Neural-network predictions for materials that may not exist (not simulated directly).

Calculations on a NaNbO3/Ba0.5Sr0.5Hf0.25Ti0.75O3 heterostructure, strained to SrTiO3 (001) with an ML model of a dielectric-dependent hybrid+SOC (remark: this method failed a lab check) yield a conduction band offset (Ba0.5Sr0.5Hf0.25Ti0.75O3 relative to NaNbO3) of 0.3 eV.

Calculations on H23C27I2N3O3F14 [P21/c] with ML-r²SCAN+rVV10 yield a hole effective mass of 12 m₀.